1. Ag1 Al3 Ni1 Pt22 Zr3 (space group #12): ML-DFT-r2SCAN cohesive energy of the solid 6.07 eV per atom
2. Au2 Pt4 Ta3 V13 (space group #38): ML-DFT-r2SCAN cohesive energy of the solid 5.57 eV per atom
3. Al3 Cu8 Ge8 Li3 V5 (space group #160): ML-DFT-r2SCAN cohesive energy of the solid 3.97 eV per atom
4. CaPd5In7 (space group Imm2): ML-DFT-r2SCAN cohesive energy of the solid 3.58 eV per atom
5. Ba1 Ir1 O5 Sr2 (space group #71): ML-DFT-r2SCAN cohesive energy of the solid 5.39 eV per atom
6. Cs11Mn8SiH8 (space group C2/m): ML-DFT-r2SCAN cohesive energy of the solid 2.19 eV per atom
7. Au6 Ga1 Sc2 (space group #136): ML-DFT-r2SCAN cohesive energy of the solid 4.10 eV per atom
8. Cs2 Hf1 O3 (space group #62): ML-DFT-r2SCAN cohesive energy of the solid 5.35 eV per atom
9. Cr9 Ru4 (space group #166): ML-DFT-r2SCAN cohesive energy of the solid 4.18 eV per atom
10. H1 Hf2 Sb2 (space group #115): ML-DFT-r2SCAN cohesive energy of the solid 4.52 eV per atom
11. Al1 Pt6 V1 (space group #123): ML-DFT-r2SCAN cohesive energy of the solid 5.95 eV per atom
12. Ag2 Mn1 (space group #227): ML-DFT-r2SCAN cohesive energy of the solid 2.92 eV per atom
13. Mn2 O2 Se1 (space group #139): ML-DFT-r2SCAN cohesive energy of the solid 4.48 eV per atom
14. Na3P4Te (space group Immm): ML-DFT-r2SCAN cohesive energy of the solid 2.83 eV per atom
15. Ag7 Hg1 La56 (space group #160): ML-DFT-r2SCAN cohesive energy of the solid 3.86 eV per atom
16. La2Pd3Cd5 (space group Ibam): ML-DFT-r2SCAN cohesive energy of the solid 3.08 eV per atom